ML-DFT (r2SCAN) predicts that B8Ba2Ge (P-1, triclinic) has a formation energy of -0.31 eV/atom.
ML-r2SCAN+rVV10 predicts that LaCdGaTe4 (I-4) has a formation energy of -0.88 eV/atom.
ML-DFT (r2SCAN) gives Zr3Zn3In2Ga2PdPt (P4/mmm, tetragonal) a formation energy of -0.57 eV/atom.
ML-DFT (r2SCAN) gives U5Mg14Bi5 (P4/mmm, tetragonal) a formation energy of -0.19 eV/atom.
ML-r2SCAN+rVV10 predicts that In3U3NpS8 (P-6m2, hexagonal) has a formation energy of -1.44 eV/atom.
ML-r2SCAN+rVV10 gives KTcBrCl6 (C2) a formation energy of -1.17 eV/atom.
ML-DFT (r2SCAN) gives MnFe8Rh3 (Pmmm) a formation energy of -0.13 eV/atom.
ML-DFT (r2SCAN) gives Bi3HfTaO9 (P2_1, monoclinic) a formation energy of -2.32 eV/atom.
ML-r2SCAN+U predicts that ZrF4 (C2/c) has a formation energy of -3.92 eV/atom.
ML-r2SCAN+rVV10 gives TlMoAs2 (P-6m2) a formation energy of -0.12 eV/atom.
ML-DFT (r2SCAN) gives YRh2 (P6_3/mmc, hexagonal) a formation energy of -0.78 eV/atom.
ML-DFT (r2SCAN) gives Rh4W3Sn (P4/mmm, tetragonal) a formation energy of -0.19 eV/atom.
ML-r2SCANh predicts that MoLiAsSe (P-3, trigonal) has a formation energy of -0.75 eV/atom.
ML-DFT (r2SCAN) predicts that CuCo4 (Immm, orthorhombic) has a formation energy of 0.06 eV/atom.
ML-DFT (r2SCAN) gives TaTi2Au3 (Cmme, orthorhombic) a formation energy of -0.33 eV/atom.
ML-r2SCAN+rVV10 gives C12H12N6O4 (P-1, triclinic) a formation energy of -0.14 eV/atom.
ML-DFT (r2SCAN) predicts that Ti2V2Pt3Se3 (P2_1/m, monoclinic) has a formation energy of -0.86 eV/atom.
ML-hybrid DFT (HSE06) predicts that Cu2NiSeO6 (P6_3mc, hexagonal) has a formation energy of -0.73 eV/atom.
ML-DFT (r2SCAN) gives Ba2ZnHfSnO3 (P4/nmm, tetragonal) a formation energy of -2.39 eV/atom.
ML-r2SCAN+rVV10 predicts that Ba2La3B10Pd4Rh6 (P3, trigonal) has a formation energy of -0.63 eV/atom.
ML-DFT (r2SCAN) predicts that SbSiO2 (Pnma) has a formation energy of -1.90 eV/atom.
ML-DFT (r2SCAN) gives LuSbO3 (Pnma) a formation energy of -2.58 eV/atom.
ML-r2SCAN+rVV10 predicts that La6Te5 (C2/m, monoclinic) has a formation energy of -1.66 eV/atom.
ML-DFT (r2SCAN) gives Y11Sc3SiSn10 (Pm, monoclinic) a formation energy of -0.87 eV/atom.